Approximate values from a learned model for possibly hypothetical materials (not first-principles results):

| Formula | Symmetry | Theory | Electron effective mass [m0] |
|---|---|---|---|
| orthorhombic CDA | - | ML-DFT-r2SCAN | 0.5 |
| triclinic TcCu2TiSe2O11 | No. 2 | ML-r2SCAN+rVV10 | 6 |
| monoclinic TiZr2Se6 | No. 8 | ML-r2SCAN+rVV10 | 0.8 |
| monoclinic Sm2GeTe5 | No. 15 | ML-DFT-r2SCAN | 0.6 |
| YTi8VC16O51 | P-1 | ML-DFT-r2SCAN | 11 |
| monoclinic (NH4)2SrTi(CN)6·2H2O | No. 15 | ML-r2SCAN+rVV10 | 14 |
| orthorhombic VAlNaF6 | No. 74 | ML-r2SCAN+U | 0.6 |
| Pb(AsF6)F | P-1 | ML-r2SCAN+rVV10 | 1.1 |